ML estimates for materials that may not exist (not simulated directly):

1. B2In4O9 [P-3c1]: ML-r2SCAN highest zone-centre LO frequency 1206 cm-1
2. Mg3AlHO4 [No. 4]: ML-r2SCAN highest zone-centre LO frequency 1389 cm-1
3. CuWF6 [No. 2]: ML-r2SCAN+U highest zone-centre LO frequency 668 cm-1
4. SrMoTaO6 [P-31c]: ML-r2SCAN+U highest zone-centre LO frequency 762 cm-1
5. Ca2HfTiN4 [No. 99]: ML-r2SCAN highest zone-centre LO frequency 861 cm-1
6. Ca3Sn2O6 [C2/c]: ML-r2SCAN highest zone-centre LO frequency 654 cm-1
7. Na2GaAlSe4 [No. 1]: ML-r2SCAN highest zone-centre LO frequency 394 cm-1
8. CaAs2O6 [No. 162]: ML-r2SCAN highest zone-centre LO frequency 780 cm-1
9. MnSc2O4 [Fd-3m]: ML-r2SCAN+U highest zone-centre LO frequency 649 cm-1
10. Dy3UZn6CrCd3S16 [No. 14]: ML-r2SCAN highest zone-centre LO frequency 373 cm-1
11. Cd3Si2O7 [Ima2]: ML-r2SCAN highest zone-centre LO frequency 1061 cm-1
12. TaVTeSeO11 [No. 2]: ML-r2SCAN highest zone-centre LO frequency 991 cm-1
13. AuScSe2 [No. 166]: ML-r2SCAN highest zone-centre LO frequency 318 cm-1
14. SrLa2O4 [No. 12]: ML-r2SCAN+rVV10 highest zone-centre LO frequency 568 cm-1
15. Sr2CaGe2O7 [No. 113]: ML-r2SCAN+U highest zone-centre LO frequency 863 cm-1
16. GaO2 [Pnma]: ML-r2SCAN+U highest zone-centre LO frequency 957 cm-1
17. K2Cu3O2I [No. 166]: ML-r2SCAN highest zone-centre LO frequency 707 cm-1
18. TlPSeS2 [No. 71]: ML-r2SCAN+rVV10 highest zone-centre LO frequency 634 cm-1
19. KNaCu2TeS [Pmmn]: ML-r2SCAN highest zone-centre LO frequency 345 cm-1
20. K3BaLiAgF9 [No. 173]: ML-r2SCAN highest zone-centre LO frequency 540 cm-1
21. ordered Ti0.75Hf0.25O2 [No. 3]: ML-r2SCAN highest zone-centre LO frequency 841 cm-1
22. YTa2NbO6 [No. 63]: ML-r2SCAN highest zone-centre LO frequency 716 cm-1
23. Er7VZn7As7O9 [No. 2]: ML-r2SCAN highest zone-centre LO frequency 603 cm-1
24. Cd2GeSnAs4 [No. 82]: ML-r2SCAN+rVV10 highest zone-centre LO frequency 265 cm-1
25. SrLiTbTeO5 [No. 72]: ML-r2SCAN highest zone-centre LO frequency 742 cm-1
26. Ra3CoNb2O9 [No. 57]: ML-r2SCAN+U highest zone-centre LO frequency 806 cm-1
27. Cd2Mn3O8 [No. 12]: ML-r2SCAN+U highest zone-centre LO frequency 703 cm-1
28. Cs3Mo4O4(AsO4)3 [P1]: ML-r2SCAN+U highest zone-centre LO frequency 885 cm-1
29. ThV2O6 [No. 12]: ML-r2SCAN+U highest zone-centre LO frequency 936 cm-1
30. BaCr2(Nb2O7)2 [No. 121]: ML-r2SCAN+U highest zone-centre LO frequency 862 cm-1
31. KIn2AgTe3S [P-1]: ML-r2SCAN+rVV10 highest zone-centre LO frequency 332 cm-1
32. Ba3MnSn2O9 [No. 164]: ML-r2SCAN+U highest zone-centre LO frequency 712 cm-1